BaMn$_{5}$Sb$_{2}$ in Immm, No. 71 / ML-r2SCAN / states at the Fermi level 0.49 per eV per atom
Hf3Sr12Cu in P4/mmm / ML-r2SCAN / absorption of a small sphere in water (700 to 1350 nm) 7.2 μm²/μm³